a LaAgSnO4(101) slab in P4/nmm, no. 129 was studied in ML-r2SCAN, where its specific surface energy equals 0.83 J/m².
The (102) surface of Cu3MnSe4 in I-42m was studied in ML-r2SCAN, where its specific surface energy equals 0.42 J/m².
Within ML-r2SCAN+rVV10, Fr2PtCl6 in Fm-3m is found to have a conduction-band effective mass of 1.01 m_0.
Zr vacancy in ZrCoSb in F-43m was studied in ML-HSE06 (remark: further charges may be stable), where its (0/-) acceptor level above the valence band equals 0.70 eV.
Within ML-PBEsol, Pd6IrH8 in Fm-3m, no. 225 is found to have a predicted energy band gap of 0.00 eV.
I41md NbAs(001)/R-3m GaGeTe(0001) was studied in ML-r2SCAN+rVV10 (remark: this method failed a lab check), where its interface separation energy equals 1.61 J/m².
amorphous Fe63Co18B11Ta8 was studied in ML-r2SCAN (remark: a learned potential made the glass; the modulus is about 15% above a fully relaxed glass's), where its Young's modulus E equals 161 GPa.
Within ML-PBEsol+SOC, LiBi6As in P21/m, no. 11 is found to have a ρ(300 K) of 81 uOhm cm.
AlP(001) contacted by ErPt3 was studied in ML-r2SCAN with HSE06 band edges (remark: this method failed a lab check; 4f levels left out), where its n-type Schottky barrier height equals 0.70 eV.
Within ML-r2SCAN+rVV10, the Cu3Au(111)/single-layer WSSe (Se side down) junction is found to have a rigid work of separation of 0.65 J/m².
Within ML-r2SCAN, the (11-20) surface of ZnZrPN in R3m is found to have a specific surface energy of 1.16 J/m².
the Cu host with F solute at T = 450 K was studied in ML-r2SCAN, where its grain boundary segregation free energy equals -0.99 eV.
Within ML-r2SCAN, amorphous SiO2/HfO2 with an oxide layer of 75% Po and 25% V (remark: a learned potential made the glass; this method failed a lab check; the HfO2 is largely crystalline) is found to have a ΔV_T of -0.856 V.
Within ML-HSE06, the (011) surface of C10H10CoF6O5 in P-1 (from the bulk band edges) is found to have an IP of 6.46 eV.
Ta3AsP6O24 in R3, no. 146 was studied in ML-r2SCAN, where its enthalpy of formation equals -2.53 eV atom⁻¹.
Within ML-HSE06, LiTl3Pd2F12 in P42/mnm, no. 136 is found to have a predicted energy band gap of 3.06 eV.
Mg5GaSn in C2/m was studied in ML-r2SCAN, where its predicted energy band gap equals 0.00 eV.
a CaZnTeS(10-10) slab in P3m1, no. 156 was studied in ML-r2SCAN+rVV10, where its IP equals 5.16 eV.
Within an ML model of a dielectric-dependent hybrid+SOC, a PbHfO3/KxNa1−xSbO3 (x = 0.5) heterostructure, strained to BiScO3 (001) (remark: this method failed a lab check) is found to have a hole barrier from PbHfO3 into K0.5Na0.5SbO3 of 1.25 eV.
Within ML-r2SCAN, the (100) surface of Ti4Co2Cu5Sn4 in P-42m is found to have a specific surface energy of 1.63 J/m².
W(110) on YAlO3(010) (orthorhombic perovskite type) was studied in ML-r2SCAN+rVV10 with HSE06 band edges, where its n-type Schottky barrier height equals 3.55 eV.
Within ML-r2SCAN, Si0.69Al0.27Y0.04O0.923N0.615 glass (remark: a learned potential made the glass) is found to have a predicted bandgap energy with band tails included of 3.53 eV.
Within ML-r2SCAN with HSE06's shift, amorphous In18S43Te39 (remark: a learned potential made the glass; this method failed a lab check) is found to have a predicted E_Tauc of 0.75 eV.
a CsK2RaF6(010) slab in Cmmm, no. 65 was studied in ML-r2SCAN, where its specific surface energy equals 0.24 J/m².
a ZnTe/Hg0.6875Zn0.25Cd0.0625Se heterostructure, strained to ZnTe (001) was studied in ML-HSE06+SOC (remark: this method failed a lab check), where its electron barrier from ZnTe into Hg0.6875Zn0.25Cd0.0625Se equals -1.58 eV.
Lu2Zr2Fe3Pt13 in Pmmm, no. 47 was studied in ML-r2SCAN, where its plasma frequency ω_p equals 2.90 eV.
the C2/m CuAl(10-1)/Fd-3m C(110) interface was studied in ML-r2SCAN+rVV10 with HSE06 band edges (remark: this method failed a lab check), where its n-type Schottky barrier height equals 4.28 eV.
Gd11Y3Hf6O33 in P1 was studied in ML-HSEsol, where its static relative permittivity equals 16.7.
Hf2InB3 in P-3m1, no. 164 was studied in ML-r2SCAN, where its predicted energy band gap equals 0.00 eV.
Within ML-r2SCAN, quasi-harmonic to first order, Be2Al3BO8 in P21/m, no. 11 is found to have a mean linear thermal expansion coefficient at 300 K from r2SCAN of 4.9 10⁻⁶/K.
Ge27Si10Se63 glass was studied in ML-r2SCAN+rVV10 (remark: a learned potential made the glass), where its Young's modulus E equals 17.5 GPa.
Al at the Hf position in Hf(HPO4)2·H2O in P21/c, no. 14 was studied in ML-r2SCAN with HSE06 band edges (remark: further charges may be stable), where its (0/-) acceptor level above the valence band equals 2.15 eV.